## tetragonal As4BeGe2Zn [I-4], lithium-on-zinc substitution (LiZn), at the allowed chemical potentials that minimize its formation energy
ML-r2SCAN with HSE06 band edges results
remark: further charges may be stable
defect formation energy at the valence band maximum (q = -1): 0.9 eV

## tetragonal AgGeInTe4 [I-4], manganese-on-indium substitution (MnIn), at the allowed chemical potentials that minimize its formation energy
ML-r2SCAN+rVV10 with HSE06 band edges results
remark: further charges may be stable
defect formation energy at the valence band maximum (q = -1): 0.8 eV

## monoclinic P2S7 [P2_1/c], germanium-on-sulfur substitution (GeS), at the allowed chemical potentials that minimize its formation energy
ML-r2SCAN+rVV10 with HSE06 band edges results
remark: further charges may be stable
defect formation energy at the valence band maximum (q = -1): 4.0 eV

## orthorhombic bismuth indate (BiInO3) [Pnma], zirconium-on-indium substitution (ZrIn), at the allowed chemical potentials that minimize its formation energy
ML-r2SCAN with HSE06 band edges results
remark: further charges may be stable
defect formation energy at the valence band maximum (q = -1): 4.8 eV

## hexagonal calcium metaantimonate (CaSb2O6) [P6_3], cobalt-on-antimony substitution (CoSb), at the allowed chemical potentials that minimize its formation energy
ML-r2SCAN with HSE06 band edges results
remark: further charges may be stable
defect formation energy at the valence band maximum (q = -1): 4.9 eV

## Ge4Se3S [P-1], interstitial H, in the growth that favours it most
ML-r2SCAN+rVV10 with HSE06 band edges results
remark: further charges may be stable
defect formation energy at the valence band maximum (q = -1): 2.4 eV

## Cu2MgGeTe4 [I-42m], interstitial H, in the growth that favours it most
ML-r2SCAN+rVV10 with HSE06 band edges results
remark: further charges may be stable
defect formation energy at the valence band maximum (q = -1): 2.5 eV

## trigonal trimagnesium diantimonide (Mg3Sb2) [P-3m1], silicon-on-antimony substitution (SiSb), at the allowed chemical potentials that minimize its formation energy
ML-r2SCAN+rVV10 with HSE06 band edges results
remark: further charges may be stable
defect formation energy at the valence band maximum (q = -1): 0.9 eV

## vacancy-ordered layered perovskite caesium bismuth bromide, iron-on-bismuth substitution (FeBi), at the allowed chemical potentials that minimize its formation energy
ML-r2SCAN+rVV10 with HSE06 band edges results
remark: further charges may be stable
defect formation energy at the valence band maximum (q = -1): 2.6 eV

## cubic copper vanadium telluride (Cu3VTe4) [P-43m], magnesium-on-copper substitution (Mg(Cu)), at the allowed chemical potentials that minimize its formation energy
ML-r2SCAN with HSE06 band edges results
remark: further charges may be stable
defect formation energy at the valence band maximum (q = -1): 2.2 eV

## CdMg4Te4S [Imm2], Cl on S's site, in the growth that favours it most
ML-r2SCAN+rVV10 with HSE06 band edges results
remark: further charges may be stable
defect formation energy at the valence band maximum (q = -1): 3.5 eV

## monoclinic BaBi2O4 [C2/m], interstitial hydrogen (H(i)), at the allowed chemical potentials that minimize its formation energy
ML-r2SCAN+rVV10 with HSE06 band edges results
remark: further charges may be stable
defect formation energy at the valence band maximum (q = -1): 4.5 eV